Neural-network predictions for real and hypothetical materials:

## ZrIrC2 in Amm2, Ir and Zr on each other's sites, charge: 0
ML-r2SCAN results
antisite pair formation energy (nearby sites): 3.98 eV